ML-r2SCAN+rVV10 with HSE06 band edges predicts that HfO$_{2}$(10$\bar{1}$) (P2$_{1}$/c) with a Ba$_{2}$TiSi$_{2}$O$_{8}$(100) (P4bm) overlayer has a conduction-band edge of the film above that of the substrate of -0.96 eV.